Estimated by a model fitted to DFT

## 4H-SiC, Pt occupying one C site and a single Al atom replacing C on neighbouring sites
ML-estimated HSE06 results
binding energy for E_F pinned at mid-gap: 0.99 eV

## monoclinic HfO2, P_Hf-V_Hf complex
estimated HSE06 results
binding energy associated with P_Hf(+1) + v_Hf(-1) → P_Hf–v_Hf(0): 1.21 eV